These calculated values have been blurred a little, so none is exact

Within approximate hybrid DFT (HSE06), a pair made of a chlorine-for-carbon substitution and a beryllium-for-silicon substitution (Cl<sub>C</sub>–Be<sub>Si</sub>) in 4H-silicon carbide is found to have a binding energy for neutral defects (positive = bound) of 7.12 eV.
A pair made of an interstitial potassium atom and a tin-for-silicon substitution (K<sub>i</sub>–Sn<sub>Si</sub>) in alpha-quartz silica was studied in approximate hybrid DFT (HSE06), where its binding energy for Fermi energy at mid-gap (positive = bound) equals 0.03 eV.